Machine-learning estimates, not calculations

α-quartz SiO2, substitutional Be on the Si site immediately neighbouring substitutional P on the Si site; ML-predicted HSE06; association energy for Be_Si(0) + P_Si(+1) → Be_Si–P_Si(+1): 0.58 eV
wurtzite AlN (#186), vanadium at an interstitial site adjacent to a Sc atom occupying an Al lattice site; ML-estimated HSE06 (remark: shallow levels aren't counted); donor level (+/0) above E_v: 4.06 eV
HfZrO4 (Pc), K_i defect and Be on the Hf sublattice on neighbouring sites, an ordered alloy; ML-predicted HSE06; binding energy with pair and constituents neutral: 5.46 eV
Sc2O3, substitutional Mn on the Sc sublattice diffusing with a Sc vacancy with charge -3, bixbyite; surrogate HSE06; migration energy: 2.42 eV